## SrIn2O4 (P21/m, #11), O interstitial (O_{i})
ML-HSE06 results
remark: further charges may be stable
E(0/-1) - E_VBM: 2.5 eV

## SrLu2Ga2O7 (Amm2)
ML-r2SCAN results
directionally averaged lattice thermal conductivity κ_l at room temperature for a monoisotopic composition (Peierls–Boltzmann equation, r2SCAN): 4 W m-1 K-1

## WGaGe (Cmcm, #63)
ML-r2SCAN+rVV10 results
estimated E_g: 0.0 eV

## LaRh2Al9 (I41/amd, #141)
ML-r2SCAN results
plasma energy ħω_p: 2.6 eV